Estimates from a network trained on simulations for known or invented materials (not first-principles results)

| compound | symmetry | theory | result |
|---|---|---|---|
| Ca$_{3}$Ge$_{2}$Mo$_{3}$Rh | Pmmn, No. 59 | ML-r²SCAN | intraband plasma frequency 2.64 eV |
| Be$_{3}$S$_{7}$Ta$_{2}$ | P6$_{3}$22, No. 182 | ML-r2SCAN+rVV10 | intraband plasma frequency 1.09 eV |
| CaLi$_{3}$Zn$_{2}$ | P6/mmm, No. 191 | ML-r²SCAN | intraband plasma frequency 5.72 eV |
| NbRhSi | Pnma, No. 62 | ML-r²SCAN | intraband plasma frequency 1.69 eV |
| Sn$_{3}$V$_{12}$W | Pmmm, No. 47 | ML-r²SCAN | intraband plasma frequency 1.93 eV |
| Hf$_{3}$N$_{4}$Pa | Pmn2$_{1}$, No. 31 | ML-r²SCAN | intraband plasma frequency 3.02 eV |
| Cu$_{7}$S$_{2}$ | P2$_{1}$/c, No. 14 | ML-r²SCAN | intraband plasma frequency 2.45 eV |
| Al$_{2}$Ga$_{5}$V$_{5}$ | C2/m, No. 12 | ML-r²SCAN | intraband plasma frequency 1.78 eV |
| AuCa$_{8}$Sn$_{2}$ | C2/m, No. 12 | ML-r²SCAN | intraband plasma frequency 1.76 eV |
| CrGaNb | I4/mmm, No. 139 | ML-r²SCAN | intraband plasma frequency 3.29 eV |
| BaGe$_{4}$Pd | Pmma, No. 51 | ML-r²SCAN | intraband plasma frequency 3.86 eV |
| TaTi$_{2}$Zn | P4/mmm, No. 123 | ML-r²SCAN | intraband plasma frequency 4.03 eV |
| Ba$_{4}$Ga$_{2}$In$_{2}$Li$_{2}$Mg | Cmm2, No. 35 | ML-r²SCAN | intraband plasma frequency 2.06 eV |
| Pt$_{6}$SbSc | Fm$\bar{3}$m, No. 225 | ML-r²SCAN | intraband plasma frequency 2.31 eV |
| Al$_{2}$ScSr | Fm$\bar{3}$m, No. 225 | ML-r²SCAN | intraband plasma frequency 4.46 eV |
| La7BiAs7PSe2 | R-3 | ML-r2SCAN+rVV10 | intraband plasma frequency 1.67 eV |
| HgIn$_{3}$ | Pmma, No. 51 | ML-r2SCAN, from the Fermi surface | average plasma frequency 8.01 eV |
| AlGd$_{2}$Ni$_{2}$ | Immm, No. 71 | ML-r²SCAN | intraband plasma frequency 3.57 eV |
| Ba$_{2}$Ga$_{2}$LaMgOs$_{2}$ | Fm$\bar{3}$m, No. 225 | ML-r²SCAN | intraband plasma frequency 3.15 eV |
| Hf$_{2}$NSc | R$\bar{3}$m, No. 166 | ML-r²SCAN | intraband plasma frequency 3.18 eV |
| Ge$_{3}$Ti$_{2}$ | Pmmn, No. 59 | ML-r2SCAN+rVV10, from the Fermi surface | average plasma frequency 2.90 eV |
| Ca$_{2}$Pd$_{3}$Si$_{4}$Sn | P$\bar{4}$m2, No. 115 | ML-r²SCAN | intraband plasma frequency 4.60 eV |
| Sb$_{2}$Sc$_{3}$Te | P6$_{3}$/mmc, No. 194 | ML-r2SCAN+rVV10 | intraband plasma frequency 2.80 eV |
| AgGaPt$_{2}$ | R$\bar{3}$m, No. 166 | ML-r²SCAN | intraband plasma frequency 7.06 eV |